Crystal & Space group & Theory & Estimated band gap with SOC [eV] \\
\hline
triclinic F$_{16}$H$_{14}$Cl$_2$N$_2$O$_2$ & P$\bar{1}$, no. 2 & ML-HSE06 hybrid DFT & 5.14 \\